ML-HSE06 gives triclinic Cd2Al(OH)6I·2H2O (space group P1) an estimated band gap of 4.07 eV. ML-r²SCAN+rVV10 with HSE06 band edges predicts that Fe(110) on Sr-ended SrHfO3(010) (orthorhombic perovskite structure) has an electron barrier height of 1.94 eV. ML-r²SCAN+rVV10 with HSE06 band edges predicts that a cubic InAs (110)/orthorhombic Ca2SiO4 (100) stack has a ΔEv (InAs relative to Ca2SiO4) of 2.28 eV. ML-HSE06 gives hexagonal Al3GeS2 (space group P63/mmc) a formation enthalpy of -0.54 eV per atom. ML-r²SCAN+rVV10 predicts that single-layer SnSe/PdTe2 has a work of adhesion W_adh for rigid separation of 0.43 J/m². ML-r2SCAN predicts that monoclinic Cu8Si9Pt4 (space group C2/m) has a shear modulus of elasticity of 57 GPa. an ML model of a dielectric-dependent hybrid with spin–orbit coupling gives the interface of KNbO3 with CaHfxTi1−xO3 (x = 0.25), coherently strained to (001)-oriented Sr0.5Pb0.5Sn0.5Ti0.5O3 (remark: this method failed a lab check) a ΔEv (KNbO3 relative to CaHf0.25Ti0.75O3) of 0.18 eV. ML-r²SCAN+rVV10 gives rhombohedral CdCl2 (0001) grown on cubic Na2Se (111) (remark: this method failed a lab check) a W_sep of 0.18 J/m². ML-r²SCAN+rVV10 with HSE06 band edges gives a cubic LiCl (100)/skutterudite CoSb3 (110) stack a ΔEv (LiCl relative to CoSb3) of -3.87 eV. ML-r²SCAN+rVV10 gives rhombohedral SrCaPtAl (space group R3m) a plasma frequency ωp of 4.09 eV. ML-r²SCAN+rVV10 with HSE06 band edges gives P21/m ZrTe3(001) on 4H SiC(10-10) (remark: this method failed a lab check) an electron barrier height of 1.69 eV. ML-r2SCAN gives monoclinic BaMn3FeF11 (space group C2) (remark: without LO-TO splitting) a highest phonon wavenumber at q = 0 (without LO–TO splitting) of 506 1/cm.